Machine-learning estimates, not calculations

Au(111) on Ta2Si(101) (CuAl2 structure) by ML-estimated r2SCAN+rVV10 (remark: this method has passed no lab check, and failed one on pairs that react) → W_sep 2.99 J/m²